Estimated by a model fitted to DFT

ML-estimated HSE06 run on c-Si, Ge replacing a Si atom next to Ti on the Si site finished: binding energy, neutral complex from neutral partners = 0.08 eV
surrogate HSE06 run on monoclinic ZrO2 in P21/c, Ta_Zr-Be_i complex finished: binding energy when E_F lies at the host's own trapped hole's level = -0.25 eV
ML-estimated HSE06 run on ZB InP, Se_P substitutional defect immediately neighbouring an interstitial Be atom finished: binding energy, neutral complex from neutral partners = 0.19 eV
surrogate HSE06 run on HfZrO4 in Pc, Si-on-O substitution directly beside a single Se atom replacing O, an ordered alloy finished: binding energy (positive if they attract) (Se_O(0) + Si_O(-2) → Se_O–Si_O(-2)) = 0.46 eV
ML-HSE06 run on beta-Ga2O3 in C2/m, nearest-neighbour pair of a single O vacancy and Ca occupying one Ga site finished: complex binding energy, Ca_Ga(-1) + v_O(0) → Ca_Ga–v_O(-1) = 0.31 eV
surrogate HSE06 run on alpha-quartz SiO2, complex of Ca in place of one Si atom and a H_i interstitial finished: energy lowering upon pairing, Ca_Si(+1) + H_i(+1) → Ca_Si–H_i(+2) = 1.09 eV
ML-predicted HSE06 run on α-CaF2, nearest-neighbour pair of Be on the Ca sublattice and a single Be atom replacing Ca finished: neutral complex dissociation energy = 0.47 eV
ML-estimated HSE06 run on 4H-SiC in P63mc, nearest-neighbor pair of an extra, interstitial carbon atom and titanium replacing a carbon atom finished: energy gain upon Ti_C(0) + C_i(+2) → Ti_C–C_i(+2) = 1.71 eV
estimated HSE06 run on monoclinic HfO2 in P21/c, single Re atom replacing Hf paired with a single N interstitial at nearest-neighbour distance finished: reaction energy gain for Re_Hf(0) + N_i(-1) → Re_Hf–N_i(-1) = 1.21 eV
estimated HSE06 run on quartz-type GeO2, Cl_O-In_Ge complex finished: association energy for Cl_O(+1) + In_Ge(+1) → Cl_O–In_Ge(+2) = 0.43 eV
ML-HSE06 run on α-Al2O3, complex of Mg at an Al site and interstitial C finished: binding energy (positive if they attract) (Fermi level at the conduction band's bottom) = -0.5 eV
estimated HSE06 run on litharge-type SnO, extra Co atom between lattice sites paired with Na substituting for Sn at nearest-neighbour distance finished: energy gain upon Na_Sn(-1) + Co_i(+2) → Na_Sn–Co_i(+1) = 0.84 eV